Machine-learning estimates, not calculations

Within ML-r2SCAN+rVV10, a film of cubic BaMoO3 (110) on orthorhombic Sb2Se3 (101) (remark: this method failed a lab check: work of separation) is found to have an ideal work of separation of 0.68 J/m².

Within ML-r2SCAN+rVV10, a film of tetragonal Hf3Si2 (100) on monoclinic As2Te3 (201) (remark: this method failed a lab check: work of separation) is found to have an ideal work of separation of 2.36 J/m².

Within ML-r2SCAN+rVV10, a film of orthorhombic Y4C5 (010) on orthorhombic Cu2CdGeS4 (010) (remark: this method failed a lab check: work of separation) is found to have an ideal work of separation of 2.78 J/m².

a film of orthorhombic Zr3AlN (021) on orthorhombic BiGaO3 (001) was studied in ML-r2SCAN+rVV10 (remark: this method failed a lab check: work of separation), where its ideal work of separation equals 2.94 J/m².